Estimates, from a fitted model

Columns: ML-estimated Debye temperature Θ_D [K]; ML-estimated atomic volume Ω [Å³]
Ga₅Pt₂: 291 16.7
As₂DyPt: 247 19.3
Hf4In2O: 225 18.7
chromium diarsenide: 431 16.1
BPd₃Tb₂: 237 17.1
ScNb2Al20: 490 16.8
CsIr2S2 (I4/mmm): 166 23
La₀.₈₅Ba₀.₁₅Ni₅: 351 14.5
EuHo₂: 141 39
Zr₀.₇₃Sr₀.₂₇Pb₃: 137 27
Eu₉Gd₂O₁₀Si₅: 306 19.0
InNbPt₂ (Fm3̄m, no. 225): 171 16.7
Cd₂Cu₄Tm: 268 16.2
Al₅La₃O₁₂: 576 12.2
CuNi₂Te₂ (I4/mmm, no. 139): 217 18.3
PrCrIr2Pt8: 256 16.1
Ru₄S₂₄Sr₁₁: 270 23
SrB2IrRh2: 402 13.8
Ba₀.₆₅Eu₀.₃₅In₃ (P6₃/mmc, no. 194): 177 29
Nb₀.₆₁Fe₂.₃₉ (P6₃/mmc, no. 194): 415 12.8
BCuOS: 408 12.5
Ca₄O₁₀Pt₃: 395 11.8
Ho₀.₉₆Sm₀.₀₄: 186 31
HfO₄S: 337 13.7
Ir₀.₀₁Ru₀.₉₉O₂: 578 10.4
Cs₀.₇₁₂₅Rb₀.₂₃₇₅Ni₁.₈₆Se₂: 160 24
Cd₂STb: 231 22
YbMoRu7: 338 14.9
Er0.05Bi0.95I3: 107 43
Co2Si3: 605 12.1
LuGe2Pt2: 183 17.7
Eu3Pd4: 184 22